# Surrogate-model predictions for known or invented materials (not simulated directly)

[ML-r2SCAN+rVV10 with HSE06 band edges] CdSe(110) [F4̄3m]/AgCl(110) [Fm3̄m] interface: valence offset (film less substrate) = 0.48 eV
[ML-r2SCAN+rVV10 with HSE06 band edges] F-43m ScAuSn(110) on I4/mmm Ba2SnO4(001): valence offset (film less substrate) = 3.72 eV
[ML-r2SCAN+rVV10 with HSE06 band edges] MnSe(100) [Fm3̄m]/InS(010) [Pnnm] interface: valence offset (film less substrate) = 0.54 eV
[ML-r2SCAN+rVV10 with HSE06 band edges] AcOCl(001) [P4/nmm]/BAs(110) [F4̄3m] interface: valence offset (film less substrate) = -2.31 eV